Surrogate-model predictions

| compound | theory | work of separation [J/m²] |
|---|---|---|
| P213 CoSi(100) on P63/mmc Be(10-11) | estimated r2SCAN+rVV10 | 3.12 |